compound, symmetry, method, pressure coefficient of the band gap dE_g/dP [meV/GPa]
LiMg3(HPO4)2(PO4), C2/c, ML-DFT (r2SCAN), 69
Cs₄Li₂Sn₂HgSe₈, No. 167, ML-r²SCAN+rVV10, 34
SrPt(BO3)2, R-3, ML-DFT (r2SCAN), 21
AgIn₂PS₂, No. 119, ML-DFT (r2SCAN), 38